Surrogate-model predictions

According to ML-r²SCAN, vacancy-mediated tellurium diffusion on the phosphorus sublattice in indium phosphide (-2 charge state) has a migration barrier of 2.72 eV.